Machine-learning estimates, not calculations

Formula & Symmetry & Case & Theory & Remark & Trap depth E_c − E_t (+2/+1) [eV] \\
\hline
3C-SiC & F-43m & Zn–S defect pair (Zn_C–S_Si) & surrogate HSE06 & shallow levels aren't counted & 2.05 \\